# Estimates from a network trained on simulations (not first-principles results)

ML-DFT-HSE06 run on Cs10Si4Te3 (#111) finished: optical permittivity ε_opt = 4.29
ML-DFT-r2SCAN run on Sr9Ti4V8N21 (#33) finished: shear modulus = 51 GPa
ML-r2SCAN+rVV10 with HSE06 band edges run on Sb(0001) on NaTaO3(010) (orthorhombic perovskite structure) finished: electron barrier height = 1.43 eV
ML-r2SCAN+rVV10 run on KBaBi (#216), (3 1 1) facet, from the bulk band edges finished: IP = 2.97 eV
ML-DFT-r2SCAN run on V3Rh2Pt2 (#2) finished: enthalpy of formation = -0.47 eV per atom
ML-DFT-r2SCAN run on Ni3VSe2S2 (#2) finished: electrical resistivity at 300 K = 96 μΩ·cm
ML-r2SCAN on a learned potential's paths run on NdCo2B2 (#139), B vacancy (V_B) diffusion, path: the easiest finished: E_mig = 3.87 eV
ML-DFT-r2SCAN run on Zr3FeNi5Sb2Pd10 (#123) finished: average linear thermal expansion coefficient at room temperature = 12.1 10⁻⁶/K
ML-r2SCAN+rVV10 run on film of TiSi2(010) (Fddd) on hexagonal ZnO(10-10) (remark: this method failed a lab check) finished: work of separation (WoS) = 1.90 J/m^2
ML-DFT-r2SCAN run on V3C2O (#12) finished: enthalpy of formation = -1.06 eV per atom
ML-DFT (LDA) run on LiZnVO4 (Cmcm), (111) surface finished: E_surf = 0.83 J/m^2
ML-DFT-HSE06 run on Li3UF6 (#11), (1 2 1) facet, from the bulk band edges finished: IP = 4.06 eV